| formula | space group | system | theory | remark | result |
|---|---|---|---|---|---|
| ZnCdSe (56.25% Zn)/Zn₀.₄₃₇₅Cd₀.₀₆₂₅Mg₀.₅Se, (001) orientation, at the in-plane lattice constant of InP | - | - | ML-HSE06 + spin-orbit coupling | this method failed a lab check | valence-band offset (first layer minus the second layer) 0.38 eV |
| Fe₂NiPd | No. 123 | - | ML-r2SCAN | - | plasma frequency 6.81 eV |
| YTi₂Nb | No. 123 | - | ML-r2SCAN | - | estimated bandgap 0.00 eV |
| GaGe₃N₅ | No. 33 | - | ML-r2SCAN | - | estimated bandgap 2.33 eV |
| Fddd scandium(III) telluride (001) with a P6̄2m palladium silicide (101̄0) overlayer | - | - | ML-r2SCAN+rVV10 with HSE06 band edges | this method failed a lab check | electron injection barrier 0.22 eV |
| Ba3Hf2Se7 | I4/mmm | - | ML-r2SCAN | - | formation energy -1.98 eV/atom |
| Pd | Fm-3m | dilute Mo solute | ML-r2SCAN | - | solution energy relative to the elemental solute -0.71 eV |
| Ca3Te2S | Cc | - | ML-G0W0 with spin-orbit coupling | - | estimated bandgap 4.29 eV |
| Hf₈O₁₃Se₃ | No. 1 | - | ML-r2SCAN+U | - | formation energy -3.41 eV/atom |
| As₃₈Te₃₈Ge₂₄ glass | - | - | ML-r2SCAN+rVV10 | a learned potential made the glass | formation energy 0.08 eV/atom |
| C2H6ClN3OS | P21/c | (001) surface, from the bulk band edges | ML-HSE06 | - | ionisation energy 6.88 eV |
| C₂H₆ON₂ | No. 14 | - | ML-r2SCAN+rVV10 | - | estimated bandgap 5.25 eV |